Machine-learning estimates, not calculations

| compound | symmetry | case | functional | remark | result |
|---|---|---|---|---|---|
| gallium(III) nitride | - | P_N–Sb_Ga pair | ML-estimated HSE06 | - | binding energy (positive if they attract) (Fermi level at the valence band's top) -0.13 eV |
| gallium(III) arsenide | - | Mo_Ga–Y_Ga pair | ML-HSE06 | - | binding energy (positive if they attract) (Mo_Ga(+1) + Y_Ga(0) → Mo_Ga–Y_Ga(+1)) 0.11 eV |
| bulk 2H-tungsten diselenide | - | Pd interstitial migration, charge state 0 | surrogate HSE06 | - | migration barrier 1.01 eV |
| monoclinic gallium(III) oxide | - | As_O–Hf_Ga pair | surrogate HSE06 | - | binding energy (positive if they attract) (As_O(+3) + Hf_Ga(+1) → As_O–Hf_Ga(+4)) -1.33 eV |
| ferroelectric orthorhombic hafnia | - | Lu_Hf–N_O pair | surrogate HSE06 | - | binding energy (positive if they attract) (between neutral defects) 1.47 eV |
| hexagonal La2O3 | P-3m1 | C on O's site next to a vacancy of O | ML-HSE06 | - | binding energy (positive if they attract) (C_O(-2) + v_O(0) → C_O–v_O(-2)) 0.17 eV |
| θ-aluminum oxide | - | migration of the Br_O–V_O pair, charge state +1 | ML-predicted r2SCAN | - | migration barrier 4.19 eV |
| 4H-SiC | P63mc | Mg on Si's site next to interstitial Mn | ML-predicted HSE06 | shallow levels aren't counted | transition level above valence band (0/-1) 1.97 eV |